Surrogate-model predictions for known or invented materials (not first-principles results)

Calculations on C$_{11}$H$_{14}$Ga$_2$O$_2$ in C2/c with ML-r2SCAN+rVV10 yield a pressure coefficient of the band gap dE_g/dP of -119 meV/GPa.